| Crystal | Symmetry | Method | Total infrared absorption intensity [km/mol] |
|---|---|---|---|
| TaLaSrO4 | I4mm, #107 | ML-r2SCAN+U and HSE06 | 6638 |
| InAgTeSe | Cc, #9 | ML-r2SCAN+rVV10 and r2SCAN | 519 |
| Be3Zn2HgTe4Se2 | P-4 | ML-r2SCAN+rVV10 and r2SCAN | 3346 |
| LaMg2SbO6 | P2_1/c, #14 | ML-r2SCAN meta-GGA | 7538 |
| Hg3BeSc3Ba3S10 | Cmcm, #63 | ML-r2SCAN+rVV10 and HSE06 | 8871 |
| W2CoLi2O8 | P-1, #2 | ML-r2SCAN+U and HSE06 | 11973 |
| Al2Zn3Fe4O12 | R-3 | ML-r2SCAN+U and HSE06 | 16824 |
| Sc2CaSr3GeSe8 | P-1, #2 | ML-r2SCAN+rVV10 and r2SCAN | 5462 |
| B2O2S | P2_1, #4 | ML-r2SCAN meta-GGA | 5179 |
| Ag24CAs7HS31 | Cm, #8 | ML-r2SCAN+rVV10 and r2SCAN | 4620 |
| KTaBr6 | F-43m | ML-r2SCAN+rVV10 and r2SCAN | 1084 |
| MgFe4O5 | P-1 | ML-r2SCAN+U | 6202 |
| Sn2SeS | R3m, #160 | ML-r2SCAN+rVV10 and r2SCAN | 1630 |
| TmLiS2 | R-3m, #166 | ML-r2SCAN meta-GGA | 2134 |
| Sn2Ni2MgO7 | I4/mmm, #139 | ML-r2SCAN+U and HSE06 | 7273 |
| EuGeS3 | P2_1/c, #14 | ML-r2SCAN and HSE06 | 1422 |
| AgGdSe2O8 | C2/m, #12 | ML-r2SCAN meta-GGA | 6324 |
| PbLi3NaO4 | P-1, #2 | ML-r2SCAN meta-GGA | 4480 |
| potassium perchlorate (KClO4) | I4mm, #107 | ML-r2SCAN meta-GGA | 1902 |
| PbGe3O9 | Cc, #9 | ML-r2SCAN+U and HSE06 | 8702 |
| K4WO10P2 | P4_2/nmc, #137 | ML-r2SCAN meta-GGA | 9194 |
| BeMgTe2 | R3m, #160 | ML-r2SCAN+rVV10 and r2SCAN | 1470 |
| Si24O47 | P2 | ML-r2SCAN meta-GGA | 36940 |
| La3NS3 | C2/m, #12 | ML-r2SCAN+rVV10 and r2SCAN | 6133 |